A fitted model's guesses for possibly hypothetical materials (not first-principles results)

Ni5Pt6Sb (Immm), (110) surface plane by an ML model of the study of adsorption in HSE06+D4 (starting from r2SCAN+rVV10's structures) => S adsorption energy (HSE06+D4) -1.89 eV
ZnBeTeSe (R3m), (11-20) surface by ML-DFT-r2SCAN => ΔE_O* (r2SCAN) 0.63 eV
CsB4O6 (Pbam), (211) surface plane by ML-RPBE => DFT-RPBE adsorption energy E_ads of H 0.45 eV
In3S4 (R-3), (10-10) surface plane by ML-DFT-r2SCAN => CH3 adsorption energy (r2SCAN) 0.65 eV
FrGdW2O8 (C2/c), (10-1) surface plane by ML-DFT-r2SCAN => ΔE_H* (r2SCAN) 0.74 eV
Sc5In4 (P63/mcm), (0001) surface by ML-RPBE => DFT-RPBE adsorption energy E_ads of O -3.15 eV
B2Fe2O5 (Fmmm), (001) surface by ML-RPBE => DFT-RPBE adsorption energy E_ads of S -0.02 eV
calcium metagermanate (C2/c), (10-1) surface plane by an ML model of the study of adsorption in HSE06+D4 (starting from r2SCAN's structures) => F adsorption energy (HSE06+D4) 1.28 eV
Ag2HgSnTe4 (I-4), (110) surface plane by an ML model of the study of adsorption in HSE06+D4 (starting from r2SCAN+rVV10's structures) => O adsorption energy (HSE06+D4) 1.88 eV
SnRu7O16 (Immm), (100) surface plane by an ML model of the study of adsorption in HSE06+D4 (starting from r2SCAN's structures) => S adsorption energy (HSE06+D4) -0.01 eV
Rh2Ti3Se7Te (Cm), (11-1) surface plane by an ML model of the study of adsorption in HSE06+D4 (starting from r2SCAN's structures) => CO adsorption energy (HSE06+D4) -1.49 eV
Al7Ge2AsSe5 (Pmna), (301) surface plane by ML-RPBE => DFT-RPBE adsorption energy E_ads of O -0.69 eV